Estimated by a model fitted to DFT

According to ML-predicted r²SCAN+rVV10, a CoSi(100)/LuMg(110) stack has a work of separation of 3.28 J/m².

At the ML-predicted r²SCAN+rVV10 level, a Sb(0001)/AlP(111)B stack (remark: this method failed a lab check: work of separation) shows a work of separation of 0.34 J/m².